Surrogate-model predictions

crystal & space group & system & method & remark & result \\
\hline
GaAs & - & Na interstitial complexed with Si replacing As & ML-predicted DFT-HSE06 & - & binding energy E$_b$ ((Si$_{\mathrm{As}}$-Na$_{\mathrm{i}}$)$^{0}$ from Si$_{\mathrm{As}}^{-}$ + Na$_{\mathrm{i}}^{+}$, positive = bound) 0.38 eV \\
InGaZnO$_4$ & P2/m, monoclinic & O self-interstitial complexed with S replacing O, ordered alloy structure & ML-DFT-HSE06 & - & binding energy E$_b$ ((S$_{\mathrm{O}}$-O$_{\mathrm{i}}$)$^{2+}$ from S$_{\mathrm{O}}^{2+}$ + O$_{\mathrm{i}}^{0}$, positive = bound) 1.45 eV \\
rhombohedral LiTaO$_3$ & - & migration of the La interstitial, charge state +3 & ML-predicted DFT-r2SCAN & - & migration barrier 3.06 eV \\
bixbyite In$_2$O$_3$ & - & Ni interstitial complexed with the Mn interstitial & estimated DFT-HSE06 & shallow levels aren't counted & (3+/2+) CTL above the VBM 1.64 eV \\
alpha-BeO & - & Be self-interstitial complexed with Zn replacing Be & ML-predicted DFT-HSE06 & - & binding energy E$_b$ ((Zn$_{\mathrm{Be}}$-Be$_{\mathrm{i}}$)$^{0}$ from Zn$_{\mathrm{Be}}^{0}$ + Be$_{\mathrm{i}}^{0}$, positive = bound) 1.66 eV \\
zinc-blende AlAs & F-43m & Sr on Al's site next to interstitial H & ML-predicted DFT-HSE06 & - & binding energy E$_b$ (neutral pair from neutral constituents, positive = bound) 2.12 eV \\
beta-Si$_3$N$_4$ & - & Zn replacing Si complexed with Hf replacing Si & ML-estimated DFT-HSE06 & - & binding energy E$_b$ (neutral pair from neutral constituents, positive = bound) 0.41 eV \\
polar orthorhombic HfO$_2$ & - & migration of the I interstitial, charge state -1 & ML-predicted DFT-r2SCAN & - & migration barrier 1.14 eV \\
4H-SiC & P6$_3$mc, hexagonal & Cl interstitial complexed with Sn replacing C & estimated DFT-HSE06 & - & binding energy E$_b$ ((Sn$_{\mathrm{C}}$-Cl$_{\mathrm{i}}$)$^{3+}$ from Sn$_{\mathrm{C}}^{2+}$ + Cl$_{\mathrm{i}}^{+}$, positive = bound) -0.19 eV \\
cubic Sc2O3 & Ia-3 & Zr on Sc's site next to interstitial Fe & ML-estimated DFT-HSE06 & shallow levels aren't counted & (2+/+) CTL above the VBM 3.66 eV \\
θ-Al$_2$O$_3$ & - & H interstitial complexed with S replacing O & ML-estimated DFT-HSE06 & - & binding energy E$_b$ ((S$_{\mathrm{O}}$-H$_{\mathrm{i}}$)$^{-}$ from S$_{\mathrm{O}}^{0}$ + H$_{\mathrm{i}}^{-}$, positive = bound) 0.13 eV \\
MgO & - & Cl interstitial complexed with a vacancy on the Mg sublattice & estimated DFT-HSE06 & shallow levels aren't counted & (2+/+) CTL above the VBM 0.06 eV \\